Calculated results with some random noise added

With approximate HSE06, we obtain for Zr at a site normally held by Hf immediately neighbouring the La-on-Hf substitution in HfO2 in Pca21 (remark: the host may rearrange around La_Hf–Zr_Hf(+1); the host may rearrange around La_Hf(+1)) an energy gain upon La_Hf(+1) + Zr_Hf(0) → La_Hf–Zr_Hf(+1) of 0.28 eV.

Calculations on the Mn_Ga-P_N pair in wurtzite GaN in P63mc with approximate HSE06 yield a binding energy at E_F = mid-gap of 0.59 eV.

With approximate HSE06, we obtain for the H_i-H_i pair in sapphire (Al2O3) a pair binding energy (H_i(-1) + H_i(-1) → H_i–H_i(-2)) of -0.3 eV.

With approximate HSE06, we obtain for one Be atom in place of a host Si atom and Mg at a site normally held by Si side by side in 4H-SiC a stabilization energy of the pair in Be_Si(-1) + Mg_Si(-1) → Be_Si–Mg_Si(-2) of 0.06 eV.